ML-DFT (r2SCAN) gives Au<sub>4</sub>Cu<sub>4</sub>Mg (I4/m) a largest intraband plasma frequency of 7.32 eV. ML-DFT (r2SCAN) predicts that ScSe<sub>3</sub>Zn<sub>2</sub> (P-3m1) has a largest intraband plasma frequency of 3.41 eV.